Estimates, from a fitted model

# ML-estimated volume per atom [Å³]; ML-estimated melting point [kelvins]; ML-estimated heat of formation [eV/atom]
PrFe₃H₃O₆ 10.28 1187 -1.8
VSb₂Pb₂O₉ 13.94 1390 -1.7
Pr₂AlSi₂ 22.5 1723 -0.76
As₃Os [P4₂/mnm] 18.08 1544 -0.29
BO₁₈Cl₁₀F₅ 16.14 242 -0.36
chromium(III) arsenate (CrAsO₄) 11.32 1600 -1.8
HfDyPb [P6₃/mmc] 25.4 1979 -0.52
Na₂Sr₂Tl₁₀H₂O₁₉ [C2] 13.85 1178 -1.2
CoBi₃P₄ 21.7 821 -0.09
TlHg₃Sb₂F₃ 22.3 603 -1.0
La2MnAl6Ge4 19.70 1305 -0.47
GdCu₄Si₄ 14.99 1365 -0.36
SrAg2Ga 24.1 1005 -0.31
Tl₃W₂Cl₉ 26.2 726 -1.1
Sr₂InBiS₅ 25.3 1312 -1.4
KPt₂As₉ 22.2 1077 -0.33
MnTi2HZn2O9 10.63 1368 -2.3
BaYClO₂ 19.78 2071 -3.5
Dy₀.₂₅Y₀.₇₅ 32.5 1630 -0.07
BCoSc 12.00 1678 -0.61
LaAl4CoGe2 18.57 1428 -0.53
ZnGa4TeAs4 23.7 1369 -0.44
Y3I6F20 18.78 611 -2.5
RbC₄O₆Cl 14.58 525 -1.2